Output of a DFT surrogate for materials that may not exist

Crystal	Space group	Functional	Predicted band gap [eV]
triclinic Al3S5H	P1	ML-HSE06	4.0